Properties predicted by machine learning.

The (0001) surface of La3Pd17Zn10 (P-3m1) was studied in ML-r2SCAN meta-GGA, where its work function equals 3.79 eV. La6MoO12 (R-3) was studied in ML-r2SCAN+U+rVV10, where its predicted band gap equals 2.71 eV. orthorhombic Cd2GeAs4 (100) with a tetragonal Nd2O2Te (101) overlayer was studied in ML-r2SCAN+rVV10 with HSE06 band edges (remark: 4f levels left out), where its Ev(Nd2O2Te) - Ev(Cd2GeAs4) equals -0.07 eV. Within ML-r2SCAN meta-GGA, a neutral boron vacancy in LiBO2 (lithium metaborate) (P4_12_12) (B-rich) is found to have a defect formation enthalpy ΔHf of 10.03 eV. Within ML-r2SCAN+rVV10, the MoSi2 (110)–single-layer GaTe interface is found to have an ideal work of separation (unrelaxed) of 0.81 J/m². tetragonal KrF2 (101) with a tetragonal LiOH (001) overlayer was studied in ML-r2SCAN+rVV10 with HSE06 band edges, where its Ev(LiOH) - Ev(KrF2) equals 2.91 eV. P4Sr3Y2 (Immm) was studied in ML-r2SCAN meta-GGA, where its G equals 28.6 GPa. Br6K5Rb (C2/m) was studied in ML-r2SCAN+rVV10, where its effective mass (holes) equals 3.3 m_0. Within ML-HSE06 hybrid DFT, the (110) face of pyrite-type zinc disulfide (from the bulk band edges) is found to have an ionisation energy of 5.83 eV. Ni8ScZn2 (C2/m) was studied in ML-r2SCAN meta-GGA, where its ΔEf equals -0.19 eV atom⁻¹. Within ML-r2SCAN+rVV10 with HSE06 band edges, a substitutional yttrium impurity at the copper site in AgAl2CuTe4 (I-4) (at the allowed chemical potentials that minimize its formation energy) (remark: further charges may be stable) is found to have an energy of defect formation with the Fermi level at the gap centre of 3.06 eV. Ge0.68Te0.2Sr0.12O1.88 glass was studied in ML-r2SCAN+rVV10 (remark: a learned potential made the glass), where its mass density ρm equals 4.48 g cm⁻³.